Rough figures, taken from calculations and perturbed at random

When Mg on Hf's site next to interstitial Cu in m-HfO2 is calculated with approximate HSE06, the location of ε(+2/+1) above the valence band edge is 0.01 eV.

When a single B vacancy adjacent to the Si_B substitutional defect in h-BN (P63/mmc) is calculated with approximate HSE06 (remark: Si_B–v_B(+1) has rearranged away from the named sites), the energy of the +1/0 transition above the valence band top is 1.64 eV.

When Mg on the Si sublattice in the first coordination shell of substitutional C on the O site in α-quartz SiO2 is calculated with approximate HSE06 (remark: C_O–Mg_Si(+2) has rearranged away from the named sites; C_O–Mg_Si(+2) may not be converged; the host may rearrange around Mg_Si(0)), the binding energy of the +2 complex is 8.46 eV.

We ran approximate HSE06 on Be at an Al site next to the Al vacancy in zinc-blende AlAs (remark: the host may rearrange around Be_Al–v_Al(0); Be_Al–v_Al can rearrange into a lower defect; v_Al(+1) can rearrange into a lower defect; v_Al can rearrange into a lower defect) and found that its binding energy (positive if they attract) (Be_Al(-1) + v_Al(+1) → Be_Al–v_Al(0)) is 1.21 eV.

We ran approximate HSE06 on Si on Al's site next to a vacancy of La in rhombohedral LaAlO3 (remark: the host may rearrange around Si_Al–v_La(+2); a lower state of Si_Al–v_La(+2) may be missing) and found that its binding energy of the complex formed via Si_Al(+1) + v_La(+1) → Si_Al–v_La(+2) is 0.13 eV.

When Mg on In's site next to Si on In's site in bixbyite In2O3 is calculated with approximate HSE06 (remark: the host may rearrange around Mg_In–Si_In(+2)), the +2/+1 thermodynamic level (from VBM) is 0.83 eV.

When the Al_Hf substitutional defect directly beside La substituting for Zr in Hf0.5Zr0.5O2 in hafnia's polar orthorhombic form, with Hf and Zr in alternate (001) planes is calculated with approximate HSE06 (remark: the host may rearrange around Al_Hf–La_Zr(+1); a lower state of Al_Hf–La_Zr(+1) may be missing; Al_Hf–La_Zr can rearrange into a lower defect; the host may rearrange around Al_Hf(+1); the host may rearrange around La_Zr(+2)), the Fermi-level-dependent binding energy at the host's own trapped hole's level is 1.45 eV.

When the B_Si-O_i complex in diamond cubic Si (Fd-3m) is calculated with approximate HSE06, the binding energy, neutral complex from neutral partners is -0.1 eV.

When an empty La lattice site adjacent to Si occupying one La site in hexagonal La2O3 (P-3m1) is calculated with approximate HSE06 (remark: the host may rearrange around Si_La–v_La(-4); Si_La–v_La(-4) may not be converged; Si_La–v_La can rearrange into a lower defect), the energy of the -2/-4 transition above the valence band top is 4.67 eV.

We ran approximate HSE06 on scandium substituting for zirconium next to an Y_Zr substitution in monoclinic ZrO2 and found that its stabilization energy of the pair in Sc_Zr(-1) + Y_Zr(-1) → Sc_Zr–Y_Zr(-2) is -0.13 eV.

We ran approximate HSE06 on the Li interstitial and the Ga_As substitutional defect side by side in zinc-blende GaAs and found that its binding energy with the Fermi level at the conduction band's bottom is 0.68 eV.

We ran approximate HSE06 on P on Si's site next to a vacancy of Hf in hafnon, HfSiO4 (remark: P_Si–v_Hf(-5) may not be converged; P_Si–v_Hf can rearrange into a lower defect; v_Hf(-4) may not be converged) and found that its energy released by the reaction P_Si(-1) + v_Hf(-4) → P_Si–v_Hf(-5) is 0.05 eV.

When N occupying one Ge site and the N-on-Ge substitution side by side in germanium is calculated with approximate HSE06, the Fermi-level-dependent binding energy at the conduction band's bottom is 1.16 eV.

We ran approximate HSE06 on the Sn_In-V_Zn complex in InGaZnO4 (P2/m) (an ordered alloy) (remark: the host may rearrange around Sn_In–v_Zn(+1); Sn_In–v_Zn can rearrange into a lower defect) and found that its thermodynamic +1/-1 level above the valence band is 1.4 eV.

We ran approximate HSE06 on Be on the In sublattice with substitutional Cd on the In site as its nearest neighbour in zinc-blende InP (remark: the host may rearrange around Be_In–Cd_In(0)) and found that its stabilization energy of the pair in Be_In(-1) + Cd_In(-1) + 2 h⁺ → Be_In–Cd_In(0) is 1.07 eV.

We ran approximate HSE06 on Ga in place of one Al atom paired with N on the O site in alpha-Al2O3 (R-3c) and found that its energy gain upon Ga_Al(0) + N_O(+1) → Ga_Al–N_O(+1) is 0.34 eV.